formula  symmetry  system  theory  E<sub>form</sub> [eV]
orthorhombic Al<sub>9</sub>Sc<sub>3</sub>Se<sub>2</sub>  Immm, no. 71  neutral vacant Sc site, Sc-rich  ML-r²SCAN  2.12
trigonal ordered ScTa<sub>1.5</sub>Nb<sub>1.5</sub>Sn<sub>2</sub>C<sub>2</sub>  P3m1, no. 156  neutral vacant Sc site, Sc-rich  ML-r²SCAN  3.22
tetragonal InNiSe<sub>2</sub>  I4/mcm, no. 140  neutral vacant In site, In-rich  ML-r²SCAN  0.84
tetragonal Mg<sub>5</sub>O<sub>6</sub>V  P4/mmm, no. 123  neutral vacant O site, O-rich  ML-HSE06  6.50
rhombohedral MnO<sub>14</sub>Sr<sub>3</sub>Tc<sub>4</sub>  R-3m, no. 166  neutral vacant O site, O-rich  ML-r²SCAN  3.82
HfCd  Cmcm  neutral Cd vacancy, Cd-rich  ML-r²SCAN  1.59
tetragonal F<sub>2</sub>La<sub>2</sub>OTi<sub>2</sub>Y<sub>2</sub>  I4/mmm, no. 139  neutral vacant O site, O-rich  ML-r²SCAN  6.67
triclinic CaV<sub>2</sub>O<sub>6</sub> (calcium metavanadate)  P-1, no. 2  neutral vacant Ca site, Ca-rich  ML-r2SCAN+U  11.27